These calculated values have been blurred a little, so none is exact

Calculations on the nearest-neighbour configuration of the V_Hf defect and substitutional W on the Hf site in monoclinic HfO2 with approximate HSE06 (remark: W_Hf–v_Hf(-4) may not be converged; W_Hf–v_Hf can rearrange into a lower defect; some electrons of W_Hf(-3) may be the host's own; v_Hf(-4) may not be converged) yield a Fermi-level-dependent binding energy at the conduction band's bottom of -1.06 eV. With approximate HSE06, we obtain for the Be_In-Sn_In pair in zinc-blende InP a binding energy, neutral complex from neutral partners of 1.56 eV. Calculations on magnesium in place of one aluminum atom next to an yttrium atom occupying an aluminum site in α-Al2O3 with approximate HSE06 yield a binding energy in the neutral charge state of 0.21 eV. Calculations on the O vacancy adjacent to Ti occupying one Zr site in monoclinic ZrO2 with approximate HSE06 yield a pair binding energy for a Fermi level at the conduction band's bottom of 0.08 eV.